Approximate values: calculated results with some random noise added.

The approximate r2SCAN+rVV10 with HSE06 band edges prediction for the valence offset (film less substrate) of InSe(0001) (P6_3/mmc) grown on SiO2(001) (P4_12_12) is about 3.3 eV.
The entry for Cl replacing S neighboring Mo replacing W (ClS–MoW) in tungstenite (WS2) (P6_3/mmc, hexagonal) (remark: at or just beyond a band edge in HSE06) records the approximate HSE06 transition level above valence band (0/-1) as about 1.21 eV.
The predicted hole barrier from the first layer into the second for In0.0625Al0.9375As0.6875P0.3125/AlAs on GaAs(001), using approximate HSE06 + spin-orbit coupling, is about -0.10 eV.
Turning to F replacing O neighboring a Si-on-Hf antisite (FO–SiHf) in hafnon (HfSiO4), the approximate r2SCAN lowest energy found relative to the nearest pair (charge +1, 4.53 Å apart) amounts to about 0.66 eV.
For interstitial N (N_i) in wurtzite AlN (P6_3mc, hexagonal), the transition level above valence band (-1/-3) expected from approximate HSE06 is 4.61 eV.
The transition level above valence band (+1/0) obtained with approximate r2SCAN for B replacing C neighboring a H interstitial (B_C–H_i) in 3C-SiC (F-43m, cubic) is about -0.6 eV.
Note on the interface of InAs with AlxGa1−xSb (x = 0.25) on a (001) GaSb substrate: electron barrier from the first layer into the second with approximate HSE06 + spin-orbit coupling is 1.06 eV.
Based on approximate HSE06, the binding energy (positive if they attract) (between neutral defects) for B replacing Mg neighboring B replacing Mg (BMg–BMg) in MgO (Fm-3m, cubic) is estimated at about 4.56 eV.
Entry for N replacing O neighboring a vacant O site (NO–VO) in hexagonal La2O3 (P-3m1, trigonal) (remark: a level of N_O–v_O may be missing): approximate HSE06 metastable transition level below conduction band (+3/+2) = 3.2 eV.
The value we adopt for the approximate HSE06 segregation energy (from the interior of InP) of sulfur substituted for arsenic or phosphorus at the interface between In0.5Ga0.5As and the InP(001) substrate (1.43×10¹⁴ cm⁻²) is 0.0 eV.
The approximate r2SCAN number for the segregation energy at the deepest site of Ga-doped Ir at 400 K is -0.74 eV.
Approximate r2SCAN solute-vacancy binding energy (positive if they attract) for Mn migration by the vacancy mechanism in Rh (Fm-3m, fcc, on Rh's site, paired with a vacancy of Rh): -0.01 eV.
The approximate r2SCAN prediction for the metastable transition level above valence band (+1/0) of B replacing C neighboring a vacant Si site (BC–VSi) in 4H-SiC (remark: B_C–v_Si(0) can rearrange into a lower defect; B_C–v_Si can rearrange into a lower defect) is -0.50 eV.
For a Ca3Co/HfO2 gate stack (remark: a learned potential made the glass), the unrelaxed work of separation at the approximate r2SCAN level of theory is about 2.65 J/m².
